Values estimated by a neural network for known or invented materials (not calculations):

ML-r²SCAN+rVV10 run on ZnAs2 (space group P2/m), at a temperature of 300 K finished: median relaxation time τ of the heat carriers = 66 ps
ML-r2SCAN meta-GGA run on Pm2SnS5 (space group Pbam), at 300 K finished: median relaxation time τ of the heat carriers = 7 ps
ML-r²SCAN+U run on AgCu2BeMn3F16 (space group P6_3/m), at a temperature of 300 K finished: median relaxation time τ of the heat carriers = 3.2 ps
ML-r2SCAN meta-GGA run on RuSnCuO4 (space group Imma), at a temperature of 300 K finished: median relaxation time τ of the heat carriers = 8 ps
ML-r2SCAN meta-GGA run on PtBa4O6 (space group Pmn2_1), at a temperature of 300 K finished: median relaxation time τ of the heat carriers = 9 ps
ML-r2SCAN meta-GGA run on Be3Cd8O11 (space group Cc), at a temperature of 300 K finished: median relaxation time τ of the heat carriers = 13 ps
ML-r²SCAN+rVV10 run on SnBeBa2S5 (space group Cmc2_1), at a temperature of 300 K finished: median relaxation time τ of the heat carriers = 6 ps
ML-r2SCAN meta-GGA run on Sc2MnSe2O2 (space group Cm), at a temperature of 300 K finished: median relaxation time τ of the heat carriers = 4.1 ps